compound; theory; remark; work of separation W_sep without relaxation [J/m^2]
crystalline MoScC2 on amorphous ZrO2 with 2 O/nm² between them; ML-r²SCAN; a learned potential made the glass; 4.0